* Sb$_{2}$O$_{5}$ (antimony(V) oxide) in C2/c: ML-r²SCAN orientation-averaged linear expansion coefficient α(300 K) 4.6 10⁻⁶/K
* Co$_{2}$Sn$_{3}$S$_{3}$ in R$\bar{3}$: ML-r2SCAN, quasi-harmonic to first order r²SCAN orientation-averaged coefficient of linear thermal expansion at 300 K 9.1 10⁻⁶/K
* ZnNi$_{3}$ in Pm$\bar{3}$m: ML-r2SCAN, quasi-harmonic to first order r²SCAN orientation-averaged coefficient of linear thermal expansion at 300 K 12.6 10⁻⁶/K
* Ni$_{8}$Al in I4/mmm: ML-r2SCAN, quasi-harmonic to first order r²SCAN orientation-averaged coefficient of linear thermal expansion at 300 K 11.1 10⁻⁶/K
* MnPt$_{2}$Al$_{8}$ in Immm: ML-r²SCAN orientation-averaged linear expansion coefficient α(300 K) 10.9 10⁻⁶/K
* Ca$_{4}$Cd$_{3}$Cu$_{2}$Se$_{8}$ in P6$_{3}$/mmc: ML-r2SCAN, quasi-harmonic to first order r²SCAN orientation-averaged coefficient of linear thermal expansion at 300 K 12.4 10⁻⁶/K
* Ba$_{4}$Hf$_{3}$O$_{10}$ in I4/mmm: ML-r²SCAN orientation-averaged linear expansion coefficient α(300 K) 7.6 10⁻⁶/K
* Co$_{2}$Pt in P4$_{2}$/mnm: ML-r2SCAN, quasi-harmonic to first order r²SCAN orientation-averaged coefficient of linear thermal expansion at 300 K 11.4 10⁻⁶/K